The following values are all machine-learning estimates of the named functional's results, rather than calculations or measurements. Some random noise has been added.

Estimated relaxed film-substrate work of separation for Au(111) bonded to lithium niobate-structured LiNbO$_3$(11-20) with 3/4 ML of sulfur in between (remark: this method failed a lab check: a work of adhesion's change between two substrates) (estimated r2SCAN+rVV10): 0.6 J/m2.
Estimated dopant segregation energy (positive if the dopant prefers the semiconductor interior to every interface site) for the PtGe/Si(111) heterointerface hosting the aluminum interstitial (remark: an idealized interface) (estimated r²SCAN): -1.96 eV.
In the estimated r²SCAN description of interstitial niobium located at the Ge(111)/Ca$_5$Si$_3$ boundary (remark: an idealized interface), the minimum segregation energy (interface minus semiconductor interior, at the most favourable site) is about -0.6 eV.
Question: For an interstitial fluorine atom at the buried interface of Cr$_3$Si (A15)-covered Si(100) (remark: an idealized interface), what is the segregation energy per atom (most stable interface position minus a position inside the semiconductor) in estimated r²SCAN? Answer: about -1.1 eV.
Q: What is the estimated r²SCAN segregation energy (energy change on moving the dopant from inside the semiconductor to its most stable interface site) for the Co_i defect at an interface site in the NiAl/Ge(110) stack (remark: an idealized interface)? A: -2.45 eV.
The estimated HSE data give the association energy (neutral pair from neutral constituents, positive if bound) for a vacancy of O next to interstitial Ni in monoclinic ZrO2 (P21/c) as 1.57 eV.
What does estimated HSE give for the pair binding energy for neutral defects (energy cost of separating the pair) of interstitial Co next to interstitial Zr in zinc-blende SiGe (F-43m, an ordered alloy)? 1.63 eV.
For the relaxed work of separation (impurity left on the energetically preferred surface) for orthorhombic perovskite-structured NaTaO$_3$(120) coated with Pt(001), with a sheet density of 6.2e14 hydrogen atoms per cm² at the boundary (remark: this method failed a lab check: a work of adhesion's change between two substrates), the estimated r2SCAN+rVV10 value is 0.8 J/m2.
The association energy (neutral pair from neutral constituents, positive if bound) for a Pt–Pt defect pair (Pt$_{i}$–Pt$_{i}$) in zincblende SiGe (alloy in an ordered configuration), according to estimated HSE, is 0.9 eV.
